Machine-learning estimates, not calculations

compound	symmetry	system	functional	result
germanium	-	Li-N pair (Li_i–N_Ge)	ML-predicted HSE	pairing energy for N_Ge^- + Li_i^+ -> (N_Ge–Li_i)^0 (energy cost of separating the pair) 0.98 eV
α-quartz SiO2	P3221	Al on Si's site next to Li on Si's site	estimated HSE	pairing energy for E_F at the VBM (energy cost of separating the pair) 1.64 eV
indium monophosphide	-	Fe-Lu pair (Fe_i–Lu_In)	ML-HSE	pairing energy for Lu_In^0 + Fe_i^2+ -> (Lu_In–Fe_i)^2+ (energy cost of separating the pair) 0.17 eV
magnesium monoxide	-	Se-O pair (Se_O–O_Mg)	ML-HSE	pairing energy for O_Mg^- + Se_O^0 -> (O_Mg–Se_O)^- (energy cost of separating the pair) 2.25 eV
monoclinic hafnium(IV) oxide	P21/c, #14	Cr-Hf pair (Cr_i–Hf_O)	ML-predicted HSE	pairing energy for Hf_O^+ + Cr_i^0 -> (Hf_O–Cr_i)^+ (energy cost of separating the pair) 1.8 eV
4H-carborundum	-	Pd-N pair (Pd_Si–N_Si)	ML-predicted HSE	pairing energy for N_Si^0 + Pd_Si^2- -> (N_Si–Pd_Si)^2- (energy cost of separating the pair) 0.71 eV
beta-gallium sesquioxide	C2/m, #12	Mo-B pair (Mo_Ga–B_Ga)	ML-HSE	pairing energy for neutral defects (energy cost of separating the pair) 0.17 eV
rutile GeO2	P42/mnm	Zn on Ge's site next to a vacancy of Ge	surrogate HSE	pairing energy for neutral defects (energy cost of separating the pair) 1.61 eV